Learned estimates of DFT results for possibly hypothetical materials (not calculations):

ML-HSE06 run on Cu3PtO4 [Cmc2_1] finished: predicted band gap = 2.20 eV